* BiCl<sub>3</sub> (P4<sub>1</sub>, #76): ML-HSE06 hybrid DFT estimated E<sub>g</sub> 4.29 eV
* BaSe (Fm-3m, #225): ML-HSE06 with spin-orbit coupling estimated E<sub>g</sub> 2.68 eV
* Hf<sub>7</sub>NdBi<sub>7</sub>ITe<sub>32</sub> (P1, #1): ML-HSE06 hybrid DFT (remark: 4f levels left out) estimated E<sub>g</sub> 0.00 eV
* AuPo<sub>2</sub>Br (Cm, #8): ML-HSE06 hybrid DFT estimated E<sub>g</sub> 0.11 eV
* C<sub>28</sub>H<sub>16</sub>Cd<sub>2</sub>N<sub>4</sub>O<sub>8</sub> (P-1, #2): ML-HSE06 hybrid DFT estimated E<sub>g</sub> 3.64 eV
* RbBa<sub>2</sub>F<sub>5</sub> (I4/mmm, #139): ML-HSE06 hybrid DFT estimated E<sub>g</sub> 7.96 eV
* Rb3Y(BO3)2 (Pnnm): an ML model of an optimally tuned hybrid with spin-orbit coupling estimated E<sub>g</sub> 6.57 eV
* ZnFe<sub>5</sub>O<sub>9</sub> (P2<sub>1</sub>/c, #14): ML-GW (G0W0@r2SCAN) estimated E<sub>g</sub> 0.84 eV
* Fe3H10N2O5 (Pna21): ML-HSE06 hybrid DFT estimated E<sub>g</sub> 3.12 eV
* Ca<sub>2</sub>Sc<sub>3</sub>Zn<sub>2</sub>Ag<sub>3</sub>O<sub>16</sub> (P2<sub>1</sub>/c, #14): an ML model of an optimally tuned hybrid estimated E<sub>g</sub> 2.84 eV
* Sr6GaIrC6N6 (Fddd): ML-HSE06 hybrid DFT estimated E<sub>g</sub> 1.35 eV
* Ba<sub>4</sub>In<sub>4</sub>Zn<sub>3</sub>PtO<sub>15</sub> (P6<sub>3</sub>mc, #186): ML-HSE06 hybrid DFT estimated E<sub>g</sub> 3.16 eV
* Na2LiInF6 (P21/c): ML-HSE06 hybrid DFT estimated E<sub>g</sub> 7.84 eV
* Ba<sub>2</sub>YPaO<sub>6</sub> (P-1, #2): ML-HSE06 hybrid DFT estimated E<sub>g</sub> 5.34 eV
* Ba<sub>2</sub>PdPt<sub>3</sub>Sb<sub>4</sub> (P-4m2, #115): ML-HSE06 hybrid DFT estimated E<sub>g</sub> 0.00 eV
* AlCuSiSbO<sub>6</sub> (P6<sub>3</sub>/mcm, #193): ML-HSE06 hybrid DFT estimated E<sub>g</sub> 1.99 eV
* Ra<sub>2</sub>EuWO<sub>6</sub> (Fm-3m, #225): ML-HSE06 hybrid DFT estimated E<sub>g</sub> 0.76 eV
* ScInMo<sub>2</sub>Se<sub>4</sub>O<sub>3</sub> (R3m, #160): ML-DD-RSH-CAM with spin-orbit coupling estimated E<sub>g</sub> 1.40 eV
* ZnTeW<sub>6</sub>Se<sub>8</sub>O<sub>8</sub> (P-1, #2): ML-HSE06 hybrid DFT estimated E<sub>g</sub> 1.02 eV
* Sr<sub>2</sub>As<sub>2</sub>O<sub>7</sub> (P4<sub>1</sub>2<sub>1</sub>2, #92): an ML model of an optimally tuned hybrid with spin-orbit coupling estimated E<sub>g</sub> 7.20 eV
* La<sub>2</sub>Nd<sub>2</sub>AlGaN<sub>2</sub>O<sub>6</sub> (C2, #5): ML-HSE06 hybrid DFT (remark: 4f levels left out) estimated E<sub>g</sub> 3.45 eV
* BaTi<sub>6</sub>O<sub>11</sub> (Cmc2<sub>1</sub>, #36): ML-HSE06 hybrid DFT estimated E<sub>g</sub> 1.20 eV
* Gd6Y4Ga2Ir3O24 (Pbcn): ML-GW (G0W0@r2SCAN) estimated E<sub>g</sub> 1.49 eV
* Hf<sub>4</sub>TaC<sub>4</sub>N (I4/m, #87): ML-HSE06 hybrid DFT estimated E<sub>g</sub> 0.00 eV
* Cd3SbI3 (Cmc21): ML-HSE06 hybrid DFT estimated E<sub>g</sub> 1.92 eV
* Pu<sub>2</sub>AsON (P4/nmm, #129): ML-HSE06 hybrid DFT estimated E<sub>g</sub> 0.00 eV
* K<sub>2</sub>Ni<sub>2</sub>Se<sub>4</sub>U (P-1): ML-HSE06 hybrid DFT estimated E<sub>g</sub> 1.39 eV
* Na<sub>3</sub>SCl<sub>7</sub> (P3m1, #156): ML-HSE06 hybrid DFT estimated E<sub>g</sub> 3.46 eV
* Ca<sub>9</sub>B<sub>2</sub>C<sub>4</sub>Cl<sub>8</sub> (P2<sub>1</sub>/m, #11): ML-HSE06 hybrid DFT estimated E<sub>g</sub> 2.12 eV
* Cs<sub>2</sub>Rb<sub>3</sub>TlCl<sub>6</sub> (P-42<sub>1</sub>m, #113): ML-HSE06 hybrid DFT estimated E<sub>g</sub> 4.92 eV
* CuNiThS<sub>4</sub> (Imma, #74): ML-HSE06 hybrid DFT estimated E<sub>g</sub> 0.36 eV
* Ga<sub>7</sub>ScN<sub>12</sub> (P-1, #2): ML-HSE06 hybrid DFT estimated E<sub>g</sub> 2.71 eV